Within ML-r²SCAN+U+rVV10 and HSE06, Mn<sub>2</sub>OF<sub>2</sub> (P1) is found to have a total (electronic + ionic) dielectric constant of 10.8. Within ML-HSE06, AtH<sub>8</sub>C<sub>8</sub>I<sub>3</sub> (Cm) is found to have an estimated band gap of 2.63 eV.